The numbers that follow are not calculations or measurements: all are machine-learned estimates of what the specified method would give. Some random noise has been added.

In the ML-predicted HSE06 description of the Cr interstitial immediately neighbouring Sb at a site normally held by O in tetragonal SrTiO3, the defect-pair binding energy (all species neutral, positive for attraction) is 2.73 eV.
For a system consisting of amorphous Al2O3 on Si3Ge(001) with a single Sc interstitial at the interface (remark: an idealized interface; a learned potential made the glass), the ML-predicted r2SCAN solute segregation energy (energy with the dopant at its preferred interface site less that with it in the semiconductor) is -4.25 eV.
In ML-predicted r2SCAN, the segregation energy (final minus initial energy as the dopant leaves the semiconductor interior for the best interface site) associated with Bi at a site normally held by Si where Zr2Cu (relaxed from COD 1524981) meets Si(001) (remark: an idealized interface) is about -1.3 eV.
For a system consisting of the Au(111)/Si-ended X1 oxyorthosilicate-type La2SiO5(010) interface after the addition of Al at 1.00 monolayer coverage (remark: this method failed a lab check: a work of adhesion's change between two substrates), the ML-predicted r2SCAN+rVV10 separation energy per unit area (after relaxation, impurity kept on the side that minimizes the energy) is about 1.2 J/m².
The separation energy per unit area (after relaxation, impurity kept on the side that minimizes the energy) obtained with ML-predicted r2SCAN for a film of Na(110) on B-ended aluminium diboride-type TiB2(0001) with H at a coverage of 1/3 ML at the interface (remark: not checked against measurements) is 1.7 J/m².
For the S_Si substitutional defect at the interface between Mg and SiGe(001) (remark: an idealized interface), the ML-predicted r2SCAN segregation energy (final minus initial energy as the dopant leaves the semiconductor interior for the best interface site) is about -5.2 eV.
